ML-hybrid DFT (HSE06) gives SrC4O4F6 (P-1) a reflectance R (hν < E_g) of 0.035.
ML-r2SCAN+U and HSE06 predicts that K3Ba2F7 (C2) has a reflectance R (hν < E_g) of 0.030.
ML-DFT (r2SCAN) predicts that CH6N8O5 (P2_1/m) has a reflectance R (hν < E_g) of 0.062.
ML-hybrid DFT (HSE06) gives Gd4Hf3Te12 (P1) a reflectance R (hν < E_g) of 0.29.
ML-DFT (r2SCAN) gives EuCrSiF6 (P3m1) a reflectance R (hν < E_g) of 0.067.
ML-hybrid DFT (HSE06) predicts that Sr2MgSi2O7 (C2/c) has a reflectance R (hν < E_g) of 0.059.
ML-hybrid DFT (HSE06) gives CuGeTeO6 (C2/c) a reflectance R (hν < E_g) of 0.11.
ML-DFT (r2SCAN) predicts that K3Ag(SO4)2 (P-3m1) has a reflectance R (hν < E_g) of 0.052.